Surrogate-model predictions for materials that may not exist (not first-principles results).

Sn3GeTe4 (space group Pm-3m), (221) surface by ML-RPBE -> DFT-RPBE adsorption energy E_ads of N 1.98 eV
tetragonal Ca-Pt-Cu-Sn compound Ca2Pt3CuSn4(112) slab (space group P-4m2) by ML-RPBE -> DFT-RPBE adsorption energy E_ads of H -0.14 eV
cubic Y3NaF10 (yttrium sodium fluoride) (space group Fm-3m), (111) face by ML-RPBE -> CO adsorption energy using the revised PBE functional of Hammer, Hansen and Nørskov -0.17 eV
Sc6Zn4Mo15 (space group Ama2), (100) surface by ML-DFT-r2SCAN -> DFT-r2SCAN NH3 adsorption energy -1.24 eV
cubic Ca6HfS8 (calcium hafnium sulfide) (space group Fm-3m), (210) face by ML-RPBE -> DFT-RPBE adsorption energy E_ads of H 0.94 eV
tetragonal W2ZrTiC4 (tungsten zirconium titanium carbide) (space group P4/nmm), (104) face by an ML model of the study of adsorption in HSE06 (starting from r²SCAN's structures) -> ΔE_H* (HSE06) -0.34 eV
hexagonal Hf3La4Ge2 (hafnium lanthanum germanide) (space group P-62m), (11-21) face by ML-DFT-r2SCAN -> DFT-r2SCAN adsorption energy of atomic oxygen -3.84 eV
orthorhombic YAl27Te3Rh9(122) slab (space group Amm2) by ML-RPBE -> DFT-RPBE adsorption energy E_ads of H -0.32 eV